According to ML-r²SCAN with HSE06 band edges, interstitial S in Ba2O(CS2) [R-3m] (remark: further charges may be stable) has an ε(+1/0) − Ev of 0.8 eV.
At the ML-r²SCAN+rVV10 with HSE06 band edges level, Ag on Pr's site in KPrTe2 [Fd-3m] (remark: further charges may be stable; 4f levels left out) shows an ε(+1/0) − Ev of 0.2 eV.
According to ML-r²SCAN+rVV10 with HSE06 band edges, Nd on Ca's site in Ca5MgTe6 [C2/m] (remark: further charges may be stable; 4f levels left out) has an ε(+1/0) − Ev of 2.2 eV.
According to ML-r²SCAN with HSE06 band edges, the Y_Sm defect in Nd1 O8 S4 Sm4 Y3 [P21/m] (remark: further charges may be stable; 4f levels left out) has an ε(+1/0) − Ev of 0.1 eV.
At the ML-r²SCAN with HSE06 band edges level, the Ni_La defect in La1 O6 Rh3 [C2/m] (remark: further charges may be stable) shows an ε(+1/0) − Ev of 0.4 eV.
At the ML-DD-RSH-CAM level, Cd vacancy in CdBeS2 [Pmc21] (remark: further charges may be stable) shows an ε(+1/0) − Ev of 0.8 eV.
At the ML-r²SCAN+rVV10 with HSE06 band edges level, the Li_i defect in Li1 Nd1 S2 [R-3m] (remark: further charges may be stable; 4f levels left out) shows an ε(+1/0) − Ev of 2.6 eV.
At the ML-r²SCAN with HSE06 band edges level, V on Ti's site in BaTiO3 [R3m] (remark: further charges may be stable) shows an ε(+1/0) − Ev of 2.4 eV.
According to ML-HSE, the N_H defect in C8H4N4O2Pb [C2221] (remark: further charges may be stable) has an ε(+1/0) − Ev of 0.6 eV.
According to ML-HSE, the Ni_i defect in Na1 Ni2 O4 [Pc] (remark: further charges may be stable) has an ε(+1/0) − Ev of 1.5 eV.
At the ML-HSE level, the Te_As defect in ordered MgGe0.5Si0.5As2 [I-4] (remark: further charges may be stable) shows an ε(+1/0) − Ev of 1.5 eV.
At the ML-DD-RSH-CAM level, the Te_S defect in S1 Se47 Si24 [P1] (remark: further charges may be stable) shows an ε(+1/0) − Ev of 0.4 eV.
According to ML-HSE, interstitial O in Li2O2 [Pnma] (remark: further charges may be stable) has an ε(+1/0) − Ev of 0.6 eV.
At the ML-HSE level, the In_Tl defect in ordered TlInTe0.25S1.75 [P212121] (remark: further charges may be stable) shows an ε(+1/0) − Ev of 0.9 eV.
At the ML-r²SCAN with HSE06 band edges level, Se on S's site in Bi9PtSe3S3Cl3O8 [P-1] (remark: further charges may be stable) shows an ε(+1/0) − Ev of 0.2 eV.
At the ML-r²SCAN with HSE06 band edges level, the Al_Mg defect in Ge1 Mg2 [Fm-3m] (remark: further charges may be stable) shows an ε(+1/0) − Ev of 0.5 eV.
According to ML-HSE, Mg on Sr's site in SrMgB2O5 [P21/c] (remark: further charges may be stable) has an ε(+1/0) − Ev of 1.1 eV.
According to ML-HSE, N on O's site in MgCO3 [R-3c] (remark: further charges may be stable) has an ε(+1/0) − Ev of 1.0 eV.
At the ML-HSE level, the Ni_Zn defect in ordered ZnTe0.5Se0.5 [P-4m2] (remark: further charges may be stable) shows an ε(+1/0) − Ev of 0.0 eV.
At the ML-HSE level, the W_Ta defect in Ca1 S9 Sc2 Ta2 [Cmc21] (remark: further charges may be stable) shows an ε(+1/0) − Ev of 1.2 eV.
At the ML-r²SCAN+rVV10 with HSE06 band edges level, the Cl_O defect in Li1 Mo1 O4 Rb1 [Cc] (remark: further charges may be stable) shows an ε(+1/0) − Ev of 3.7 eV.
At the ML-HSE level, Al on Ti's site in TiO2 [I41/amd] (remark: further charges may be stable) shows an ε(+1/0) − Ev of 0.6 eV.
At the ML-HSE level, the Mn_Cd defect in Cd1 Cu2 Se3 Sn1 Te1 [Cm] (remark: further charges may be stable) shows an ε(+1/0) − Ev of 0.0 eV.
According to ML-r²SCAN with HSE06 band edges, the V_P defect in Ca1 Li4 P2 [R-3m] (remark: further charges may be stable) has an ε(+1/0) − Ev of 1.7 eV.
At the ML-HSE level, the V_Ga defect in ordered Ga0.5Al0.5AsO4 [P-1] (remark: further charges may be stable) shows an ε(+1/0) − Ev of 1.1 eV.
At the ML-HSE level, Ac vacancy in Ac2Se3 [Pnma] (remark: further charges may be stable) shows an ε(+1/0) − Ev of 0.4 eV.
According to ML-r²SCAN with HSE06 band edges, O vacancy in Pb12Ti10NbTcO36 [Fmm2] (remark: further charges may be stable) has an ε(+1/0) − Ev of 1.9 eV.
At the ML-HSE level, Si on V's site in AgVO3 [Cm] (remark: further charges may be stable) shows an ε(+1/0) − Ev of 0.5 eV.
At the ML-r²SCAN+rVV10 with HSE06 band edges level, the F_Se defect in ordered SiSe1.5S0.5 [Cm] (remark: further charges may be stable) shows an ε(+1/0) − Ev of 1.1 eV.
According to ML-HSE, O vacancy in GeSiON2 [Cm] (remark: further charges may be stable) has an ε(+1/0) − Ev of 1.3 eV.
At the ML-DD-RSH-CAM level, the Y_La defect in La1 O6 Sc3 [P42/n] (remark: further charges may be stable) shows an ε(+1/0) − Ev of 1.2 eV.
At the ML-DD-RSH-CAM level, the Sr_Ag defect in Ag1 Cu1 In2 S4 [I-4] (remark: further charges may be stable) shows an ε(+1/0) − Ev of 1.7 eV.